Machine-learning estimates, not calculations

surrogate r2SCAN+rVV10 gives orthorhombic MgSiN2 (120) on top of hexagonal AlN (10-10) a work of separation of 4.7 J/m². surrogate r2SCAN+rVV10 predicts that body-centered tetragonal In (110) on top of orthorhombic InBr (010) (remark: this method failed a lab check: work of separation) has a work of separation of 0.4 J/m². surrogate r2SCAN+rVV10 gives hexagonal ZrNi3 (10-11) on top of orthorhombic Pd7Se4 (110) a work of separation of 3.7 J/m². surrogate r2SCAN+rVV10 gives cubic YSe (100) on top of cubic TaC (100) a work of separation of 1.3 J/m². surrogate r2SCAN+rVV10 predicts that tetragonal MgF2 (100) on top of trigonal Sm2O2S (01-11) has a work of separation of 0.8 J/m². surrogate r2SCAN+rVV10 gives rhombohedral NiS (11-20) on top of fcc Pd (100) a work of separation of 2.4 J/m². surrogate r2SCAN+rVV10 gives hexagonal NiSb (0001) on top of rock-salt ErAs (100) a work of separation of 2 J/m². surrogate r2SCAN+rVV10 predicts that monoclinic Ta6S (001) on top of cubic Fe (111) has a work of separation of 4.8 J/m². surrogate r2SCAN+rVV10 predicts that tetragonal TiAl3 (112) on top of tetragonal BiOF (001) (remark: this method failed a lab check: work of separation) has a work of separation of 1.1 J/m². surrogate r2SCAN+rVV10 predicts that hexagonal ZrNi3 (10-10) on top of fcc Rh (100) has a work of separation of 5.1 J/m². surrogate r2SCAN+rVV10 gives defect chalcopyrite ZnAl2Se4 (001) on top of orthorhombic Bi2GeO5 (100) a work of separation of 1.4 J/m². surrogate r2SCAN+rVV10 predicts that rhombohedral PdCoO2 (0001) on top of orthorhombic Pt3Ge2 (001) has a work of separation of 3.4 J/m². surrogate r2SCAN+rVV10 gives Ca(001) on Ta-ended TaN(0001) (ε-TaN structure) (remark: this method has passed no lab check, and failed one on pairs that react) a work of separation of 2.9 J/m². surrogate r2SCAN+rVV10 predicts that pyrite-type PdSb2 (111) on top of hexagonal Zn (10-10) has a work of separation of 2 J/m². surrogate r2SCAN+rVV10 gives tetragonal Fe2B (101) on top of orthorhombic ZnGeN2 (100) (remark: this method failed a lab check: work of separation) a work of separation of 2.6 J/m². surrogate r2SCAN+rVV10 gives Fm-3m TiN(100) on Fm-3m TbTe(100) a work of separation of 0.9 J/m². surrogate r2SCAN+rVV10 gives the Ir (001)–WSi2 (101) interface (remark: this method has passed no lab check, and failed one on pairs that react) a work of separation of 5.1 J/m². surrogate r2SCAN+rVV10 gives P63/mmc Ti3Al(10-10) on P-6m2 TaN(10-10) a work of separation of 3.8 J/m². surrogate r2SCAN+rVV10 gives TiSi2 (001) (Cmcm) on top of tetragonal Bi2O2Se (112) (remark: this method failed a lab check: work of separation) a work of separation of 1.1 J/m². surrogate r2SCAN+rVV10 predicts that cubic NdSe (100) on top of hexagonal YGa2 (11-20) has a work of separation of 1.4 J/m². surrogate r2SCAN+rVV10 gives CsCl-type TbZn (110) on top of fcc Pt (100) a work of separation of 4.8 J/m². surrogate r2SCAN+rVV10 gives I4/mmm ZrAl3(101) on Fm-3m CaS(100) (remark: this method failed a lab check: work of separation) a work of separation of 0.8 J/m². surrogate r2SCAN+rVV10 gives tetragonal Ba2PbO4 (001) on top of hexagonal BeO (10-10) a work of separation of 1.4 J/m². surrogate r2SCAN+rVV10 predicts that rhombohedral NaLuS2 (0001) on top of rhombohedral GeSb2Te4 (0001) has a work of separation of 0.4 J/m².